Machine-learning estimates, not calculations

Crystal  Method  Ideal work of separation [J m-2]
V3Si(100) with a CoSi2(111) overlayer  ML-predicted r²SCAN+rVV10  4.04